Surrogate-model predictions

{"formula": "orthorhombic cadmium diphosphide (100) with a tetragonal Hf3Ge(100) overlayer", "xc": "ML-r2SCAN+rVV10", "remark": "this method failed a lab check: work of separation", "separation work [J/m²]": 2.3}
{"formula": "P42/mnm MoO2(001) on R-3 BaSnF6(01-12)", "xc": "ML-r2SCAN+rVV10", "remark": "this method failed a lab check: work of separation", "separation work [J/m²]": 0.8}
{"formula": "trigonal germanium dioxide (10-11) with a γ-Ni(100) overlayer", "xc": "ML-r2SCAN+rVV10", "remark": "this method failed a lab check: work of separation", "separation work [J/m²]": 2}
{"formula": "hexagonal niobium diboride (11-20) with a face-centered cubic aluminum(111) overlayer", "xc": "ML-r2SCAN+rVV10", "separation work [J/m²]": 2.9}